ML-r²SCAN+U predicts that UAgF6 (No. 132) has a lead of parallel spins over the best other order of -1 meV per magnetic atom.
ML-r2SCAN predicts that Ir2PdBa (No. 160) has a lead of parallel spins over the best other order of -2 meV per magnetic atom.